All values below are estimates from a machine-learned model of what the named method would give, not calculations or measurements. Some random noise has been added.

ML-predicted HSE06 | the 1NN complex of substitutional Ni on the Ge site with a single Al interstitial in SiGe (remark: all defects neutral) | defect-pair binding energy | 2.6 eV
The ML-predicted HSE06 value of the defect binding energy (pair and separate parts all uncharged, positive means bound) for the C interstitial with an extra Fe atom between lattice sites as its nearest neighbour in Ge (Fd-3m) is 1.8 eV.
With the ML-predicted r2SCAN functional, the segregation energy (best interface site versus semiconductor bulk, negative values favour pile-up) for an extra Co atom between lattice sites located at the Ge(110)/In boundary (remark: an idealized interface) works out to -2.24 eV.
For the C-on-Si substitution at the SiGe(001) face beneath a layer of Sr5Si3 (remark: an idealized interface), the interface segregation energy expected from ML-predicted r2SCAN is -0.4 eV.
Turning to a defect pair in silicon with the Sr_Si substitutional defect next to vanadium at a site normally held by Si, the ML-predicted HSE06 pair dissociation energy (energy needed to split the neutral pair into isolated neutral defects) amounts to 2.6 eV.
Note that the ML-predicted r2SCAN relaxed separation work (lower of the values for leaving the impurity on the film or on the substrate) for the Sn(100)/CoSi2(110) (fluorite structure) stack with an amount of C equivalent to 0.25 ML between the layers (remark: not checked against measurements) is 1.5 J/m2.
The ML-predicted r2SCAN result for the interfacial work of separation of the interface between Cu(001) and VN(110) (rock salt structure) containing Cl at 2.1 atoms per nm² (remark: not checked against measurements) is about 1.2 J/m2.
The table lists the ML-predicted r2SCAN+rVV10 relaxed work of separation for Ag(111) on fluorite-type NiSi2(111) with Cl at 0.86 monolayer coverage where the two meet (remark: this method has passed no lab check, and failed one on pairs that react) as about 1.9 J/m2.
When Fe at an interstitial site at the junction of LaZn4 (relaxed from COD 2018489) and Si(001) (remark: an idealized interface) is treated with ML-predicted r2SCAN, the segregation energy (energy change on moving the dopant from inside the semiconductor to its most stable interface site) is about -2.2 eV.
The table lists the ML-predicted r2SCAN minimum segregation energy (interface minus semiconductor interior, at the most favourable site) for a single In atom replacing Si at the SiGe(110) face beneath a layer of Pd (remark: an idealized interface) as about -1.5 eV.
The predicted work of adhesion (energy per area to part the interface into relaxed surfaces, leaving the impurity where the energy is lower) for a layer of Sr(111) on a substrate of Ta2C(01-11) (anti-CdI2 structure) with a sheet density of 1.4e15 C atoms per cm² sandwiched between them (remark: this method has passed no lab check, and failed one on pairs that react), using ML-predicted r2SCAN+rVV10, is 2.1 J/m².
